WZr₂O₆ (P-1, no. 2)
functional: ML-r²SCAN+U and HSE06
electronic part of the relative permittivity (ε_el): 5.73

SnMnF₆ (P312, no. 149)
functional: ML-HSE06
electronic part of the relative permittivity (ε_el): 2.14

HgCaO₂ (R-3m, no. 166)
functional: ML-HSE06
electronic part of the relative permittivity (ε_el): 3.64

Pb₃Se₂S (Pnma, no. 62)
functional: ML-r2SCAN
electronic dielectric permittivity ε_el (r2SCAN meta-GGA): 14.2

PrLaF₆ (P321, no. 150)
functional: ML-HSE06
electronic part of the relative permittivity (ε_el): 2.58

AlGeTe (P-3m1, no. 164)
functional: ML-r2SCAN
electronic part of the relative permittivity (ε_el): 8.9

Th₂AsON (P3m1, no. 156)
functional: ML-HSE06
electronic part of the relative permittivity (ε_el): 8.6

Ru₂Ca₄O₉ (P321, no. 150)
functional: ML-r²SCAN and HSE06
electronic part of the relative permittivity (ε_el): 4.37

VRbOF₃ (Pbam, no. 55)
functional: ML-r²SCAN+U and HSE06
electronic part of the relative permittivity (ε_el): 2.36

FrKInNiF7 (P4/mmm)
functional: ML-HSE06
electronic part of the relative permittivity (ε_el): 2.25

RaCo₂P₂O₈ (P-3, no. 147)
functional: ML-r²SCAN+U and HSE06
electronic part of the relative permittivity (ε_el): 2.63

Y2Mg7Te4Se6 (R-3)
functional: ML-r2SCAN
electronic dielectric permittivity ε_el (r2SCAN meta-GGA): 6.53

TaRbN₂ (Immm, no. 71)
functional: ML-r2SCAN
electronic part of the relative permittivity (ε_el): 4.97

W₂TiO₈ (P-3m1, no. 164)
functional: ML-HSE06
electronic part of the relative permittivity (ε_el): 3.93

Sr₄GeTe₅ (I4, no. 79)
functional: ML-r²SCAN and r²SCAN+rVV10
electronic part of the relative permittivity (ε_el): 6.85

LaPSe₄ (P2₁/m, no. 11)
functional: ML-HSE06
electronic part of the relative permittivity (ε_el): 5.69